(101̄1)-oriented Sb₄SeY₂ surface [R3̄m, #166] by ML-r2SCAN+D4 -> surface energy 0.57 J/m2
AlN [P63mc], Al vacancy by ML-r2SCAN with HSE06 band edges (remark: further charges may be stable) -> (0/−1) charge transition level above the VBM 1.80 eV